Machine-learning estimates for known or invented materials (not first-principles results)

Y₄IrGa₁₂ [Im-3m, #229]
functional: ML-r2SCAN meta-GGA
shear modulus: 59 GPa

C₉H₇Bi₅ [P-1, #2]
functional: ML-HSE06 hybrid DFT
predicted band gap: 0.83 eV

β-Al0.25In0.25Ga1.5O3/β-Al0.5In0.5GaO3 on β-Al0.75Ga1.25O3(−201)
functional: an ML model of a dielectric-dependent hybrid with spin–orbit coupling
remark: this method failed a lab check
electron barrier from the first layer into the second: -0.04 eV

Mg₅Ga₆Pt₉ [P-62m, #189]
functional: ML-r2SCAN meta-GGA
energy of formation: -0.78 eV/atom

Pa₄RhCd [F-43m, #216]
functional: ML-r2SCAN meta-GGA
plasma frequency: 1.99 eV

Fe2BeAl [P4/mmm], (110) surface
functional: ML-r2SCAN meta-GGA
work function: 4.50 eV

AlIn₂GaAs₄ [P2₁/c, #14], point defect P_As
functional: ML-HSE06 hybrid DFT
remark: further charges may be stable
transition level above valence band (+1/0): 0.01 eV

ZrCuSb [R3m, #160], (11-20) surface
functional: ML-r2SCAN meta-GGA
surface energy: 1.12 J/m2